Surrogate-model predictions

ML-predicted r2SCAN+rVV10 gives P21/c As2Se3(010) on R-3m TlBiS2(10-14) a work of interfacial separation of 0.37 J m⁻².